A fitted model's guesses for materials that may not exist.

When monoclinic Bi4Sc3 [C2/m] is calculated with ML-r2SCAN+rVV10, the predicted band gap with spin-orbit coupling is 0.00 eV.
When triclinic ordered Cd0.125Mg1.875SiO4 [P1] is calculated with ML-r2SCANh, the predicted band gap with spin-orbit coupling is 5.83 eV.
When monoclinic Co5Ni2 [C2/m] is calculated with ML-r2SCAN, the predicted band gap with spin-orbit coupling is 0.00 eV.
When trigonal BiCaCl6Fr [P312] is calculated with ML-HSE06, the predicted band gap with spin-orbit coupling is 3.98 eV.
When monoclinic CdCs6Ge2Sn6 [P2] is calculated with ML-HSE06, the predicted band gap with spin-orbit coupling is 1.28 eV.
We ran ML-r2SCAN on rhombohedral La2RuSr [R3m] and found that its predicted band gap with spin-orbit coupling is 0.01 eV.
When triclinic C16H22SeTi [P-1] is calculated with ML-HSE06, the predicted band gap with spin-orbit coupling is 3.18 eV.
When monoclinic Cu5Ir5Sr6Y6 [P2_1] is calculated with ML-r2SCAN+rVV10, the predicted band gap with spin-orbit coupling is 0.00 eV.
We ran ML-r2SCAN on hexagonal CoSb2Zr6 [P-62m] and found that its predicted band gap with spin-orbit coupling is 0.00 eV.
When cubic Cr2S2Se2Zn [F-43m] is calculated with ML-r2SCANh, the predicted band gap with spin-orbit coupling is 1.80 eV.
When monoclinic AgAu7Pd2V [C2/m] is calculated with ML-r2SCAN, the predicted band gap with spin-orbit coupling is 0.00 eV.
When tetragonal Au3In4PtSr2 [P-4m2] is calculated with ML-r2SCAN, the predicted band gap with spin-orbit coupling is 0.00 eV.